tetragonal MnCa₂F₆ (#139) was studied in ML-r2SCAN+U+rVV10 shifted to the HSE06 gap, where its birefringence at long wavelengths equals 0.0070. Within ML-r2SCAN+rVV10 shifted to the HSE06 gap, trigonal Bi₂Te₂FCl (#156) is found to have a birefringence at long wavelengths of 0.29. triclinic KLiCrO₄ (#2) was studied in ML-r2SCAN shifted to the HSE06 gap, where its birefringence at long wavelengths equals 0.0158. Within ML-r2SCAN shifted to the HSE06 gap, orthorhombic BaSrCaWO₆ (#16) is found to have a birefringence at long wavelengths of 0.0068. orthorhombic NaCuMnCl₄ (#74) was studied in ML-r2SCAN+U shifted to the HSE06 gap, where its birefringence at long wavelengths equals 0.032. tetragonal HTaMo₄O₁₄ (#79) was studied in ML-r2SCAN shifted to the HSE06 gap with spin–orbit coupling, where its birefringence at long wavelengths equals 0.080. Within ML-r2SCAN shifted to the HSE06 gap, monoclinic Rb₁₂YSc₃V₈O₃₂ (#4) is found to have a birefringence at long wavelengths of 0.0192. Within ML-r2SCAN shifted to the HSE06 gap, monoclinic Na₂CuPdF₆ (#14) is found to have a birefringence at long wavelengths of 0.033. trigonal Fr₃H₂Br (#164) was studied in ML-r2SCAN+rVV10 shifted to the HSE06 gap, where its birefringence at long wavelengths equals 0.0060. Within ML-r2SCAN shifted to the HSE06 gap, tetragonal CsCo₂Nb₃O₁₀ (#123) is found to have a birefringence at long wavelengths of 0.032. Within ML-r2SCAN+rVV10 shifted to the HSE06 gap, KCaScCl6 (P-31c) is found to have a birefringence at long wavelengths of 0.0125. monoclinic Ag₂MnF₅ (#12) was studied in ML-r2SCAN shifted to the HSE06 gap, where its birefringence at long wavelengths equals 0.121. Within ML-r2SCAN+U shifted to the HSE06 gap, monoclinic Li₄BiCr₃O₈ (#12) is found to have a birefringence at long wavelengths of 0.148. triclinic HgGa₂Te₃Se (#1) was studied in ML-r2SCAN+rVV10 shifted to the HSE06 gap, where its birefringence at long wavelengths equals 0.085. Within ML-r2SCAN+U shifted to the HSE06 gap, triclinic SrFe(SO₄)₂ (#2) is found to have a birefringence at long wavelengths of 0.0222. rhombohedral Rb₃NbOS₃ (#160) was studied in ML-r2SCAN+rVV10 shifted to the HSE06 gap, where its birefringence at long wavelengths equals 0.091.